Formula; Symmetry; Method; Result
RhPtSb; F-43m; ML-DFT (r2SCAN); total DOS at the Fermi energy calculated with SOC 0.8 per eV per atom
Mg2Rh3Sb; Cmmm; ML-DFT (r2SCAN); imaginary part of the dielectric constant due to interband transitions at 2 eV 18